Learned estimates of DFT results for possibly hypothetical materials:

BaMg3(CO3)4 (space group R32, rhombohedral), Al_Mg center, in the growth environment that most promotes this defect / ML-r2SCAN with HSE06 band edges (remark: further charges may be stable) / formation energy with Fermi level in mid gap: 0.90 eV
Ca3CdIn2F14 (space group Pnnm) / ML-r2SCAN (remark: without LO-TO splitting) / top optical phonon: 539 cm-1